Approximate values from a learned model for real and hypothetical materials (not calculations):

1. a-Ge₀.₀₈Sb₀.₂₃Te₀.₆₉: ML-r2SCAN+rVV10 (remark: a learned potential made the glass) density 5.78 g cm⁻³
2. C₃H₅N₅ (P2₁/c): ML-r2SCAN+rVV10 m_e* 5.5 m0